Values estimated by a neural network for real and hypothetical materials

ML-r2SCAN+rVV10 shifted to the HSE06 gap run on C₂₀H₁₅BrHf₂OS (P1̄, No. 2) finished: optical absorption coefficient for vertical transitions at a wavelength of 589 nm = 0 per μm